crystal, symmetry, functional, L*
La₂ThScNi₂, Pmm2, ML-r²SCAN, 80.9
HfGa₂AlC, P4/mmm, ML-r²SCAN, 78.0
LaZrFeIr2, Pmm2, ML-r²SCAN, 77.5
Y₃Ru₂Ga₄, C2/m, ML-r²SCAN, 76.9
Y₃Fe₄Zn, P4/mmm, ML-r²SCAN, 77.5
Ru2MnAl, P4/mmm, ML-r²SCAN, 78.4
Hf₃Al₃Ir₄Au₃, Cmmm, ML-r²SCAN, 74.7
Ra₆InMg₅, Cmmm, ML-r²SCAN, 78.3
MgIn₄Ga₂, Cmmm, ML-r²SCAN, 93.8
EuAuIn2, Cmcm, ML-r²SCAN, 80.3
La₃Si₄Ge₂, C2/m, ML-r²SCAN, 79.4
Ir₈La, Im3̄m, ML-r²SCAN, 87.0
Pd₂Cu₃Hg₂, Cmmm, ML-r²SCAN, 82.1
AgCuAuIn, F4̄3m, ML-r²SCAN, 79.8
Hf₃MgIn₄, P4/mmm, ML-r²SCAN, 77.4
Rh₂Zn₂B, P4/mbm, ML-r²SCAN, 73.6